These calculated values have been blurred a little, so none is exact.

The approximate r2SCAN meta-GGA prediction for the E_rel (In site, InP interior, main interface site = 0) of a substitutional Mn impurity (Ga or In site) at the In0.5Ga0.5As/InP(001) interface (incorporated dose: 1.43x10^14 at/cm2) is 0.10 eV.
Method: approximate r2SCAN meta-GGA; property: work per unit area to separate the interface without relaxation; structure: a Ti3Pt gate electrode on a-SiO2 (remark: a learned potential made the glass); value: 2.4 J/m².
Approximate r2SCAN meta-GGA predicts the lowest total energy found for defects 4.81 Å apart minus that of the nearest pair in the 0 charge state for F on O's site next to La on Zr's site in monoclinic ZrO2 (P21/c) to be 0.0 eV.
Modelling Sb in place of As or P at the interface of In0.5Al0.5As on InP(001) (0.72×10¹⁴ per cm²) with approximate r2SCAN meta-GGA, one finds that the segregation energy E_seg from the InP interior is about -0.08 eV.
Turning to a complex of boron substituting for gallium and a fluorine interstitial (B(Ga)–F(i)) in wurtzite gallium nitride (P63mc) (remark: B_Ga–F_i can rearrange into a lower defect; F_i can rearrange into a lower defect), the approximate HSE06 hybrid DFT pair binding energy (neutral pair from neutral constituents, energy cost of separating the pair) amounts to 1.1 eV.
The value we adopt for the approximate HSE06 hybrid DFT pair binding energy (neutral pair from neutral constituents, energy cost of separating the pair) of a complex of fluorine substituting for sulfur and nitrogen substituting for sulfur (F(S)–N(S)) in 2H-molybdenum disulfide (P63/mmc) is 1.66 eV.
With the approximate HSE06 hybrid DFT functional, the (+/0) donor level below the conduction band for a complex of aluminum substituting for indium and gallium substituting for indium (Al(In)–Ga(In)) in bixbyite indium oxide works out to 2.1 eV.
With exchange and correlation described by approximate HSE06 hybrid DFT, the pair binding energy (neutral pair from neutral constituents, energy cost of separating the pair) for a complex of silicon substituting for zirconium and a vacant oxygen site (Si(Zr)–Va(O)) in monoclinic zirconia (P21/c) is about 1.24 eV.
Approximate r²SCAN+rVV10 with HSE06 band edges predicts the conduction band step from Bi2Se3 to GaSe for GaSe/Bi2Se3 bilayer to be about 1.92 eV.
With approximate r²SCAN+rVV10 with HSE06 band edges, the Schottky barrier Φ_n for the interface between Pt(001) and Ta3N5(110) is about 1.2 eV.
What does approximate HSE06 hybrid DFT give for the migration barrier in all three dimensions of Ge(i) diffusion in anatase titanium dioxide (q=+4)? 1.6 eV.
We report the approximate r2SCAN meta-GGA impurity energy at the interface relative to the Si interior for Te incorporated on Ge or Si sites at the boundary between the Si0.75Ge0.25 layer and the underlying Si(110) (incorporated dose: 0.6x10^14 at/cm2) (remark: the alloy is an ordered stand-in) as about -0.04 eV.
The approximate r²SCAN+rVV10 with HSE06 band edges functional places the valence band step from HfSe3 to SnS2 for HfSe3/SnS2 bilayer (remark: this method failed a lab check: barrier for holes) at -2.27 eV.
The conduction band step from ZrNI to Bi2Te3 that approximate r²SCAN+rVV10 with HSE06 band edges assigns to Bi2Te3/ZrNI bilayer is -0.67 eV.
